Properties predicted by machine learning for real and hypothetical materials (not first-principles results).

Calculations on Na2BaSi4 (Ima2) with ML-DFT-HSE06 yield an estimated electronic band gap of 1.5 eV.
With ML-DFT-HSE06, we obtain for ScZnHgW3S8 (P2_1/c) an estimated electronic band gap of 1.3 eV.
With ML-DFT-HSE06, we obtain for HLi2SF (P3m1) an estimated electronic band gap of 5.0 eV.
Calculations on Ba2SrAs4 (I-4m2) with ML-DFT-HSE06 yield an estimated electronic band gap of 0.9 eV.
With ML-DFT-HSE06, we obtain for PbGe2I6 (R-3) an estimated electronic band gap of 2.7 eV.
With ML-DFT-HSE06, we obtain for Ca2RhAs (P2_1/m) an estimated electronic band gap of 0.0 eV.
With ML-DFT-HSE06, we obtain for AgBiO(VO4) (C2/c) an estimated electronic band gap of 0.3 eV.
With ML-DFT-HSE06, we obtain for RbCa4AuP2 (P63/mmc) an estimated electronic band gap of 0.4 eV.
Calculations on LaZnSbO (P4/nmm) with ML-DFT-HSE06 yield an estimated electronic band gap of 0.5 eV.
With ML-DD-r2SCANH with spin-orbit coupling, we obtain for N2H9InP2O8 (Fdd2) an estimated electronic band gap of 8.3 eV.
Calculations on Y2OTe2 (Ibam) with ML-DFT-HSE06 yield an estimated electronic band gap of 0.5 eV.
Calculations on NO3Ga (P212121) with ML-HSE06+D3 yield an estimated electronic band gap of 4.9 eV.
With ML-GW (G0W0 from r2SCAN), we obtain for BiPS3 (P21/c) an estimated electronic band gap of 2.4 eV.
With ML-HSEsol, we obtain for MgCdTi2P4 (I-4) an estimated electronic band gap of 1.3 eV.
With ML-DFT-HSE06, we obtain for MgMoO4 (P-1) an estimated electronic band gap of 5.4 eV.
Calculations on kesterite Ag2ZnSiS4 with ML-HSEsol yield an estimated electronic band gap of 2.9 eV.